compound & space group & method & mean electron mass [m_e] \\
\hline
monoclinic K3 Lu2 Se6 Y1 & C2/m & ML-r²SCAN+rVV10 & 0.5 \\
orthorhombic Cu1 Hg1 S4 Sc2 & Pmc2$_{1}$ & ML-r²SCAN & 1.2 \\